Al2TaO5 (Pnnm, #58), (100)-oriented surface by ML-r²SCAN+rVV10 → specific surface energy 1.32 J m⁻²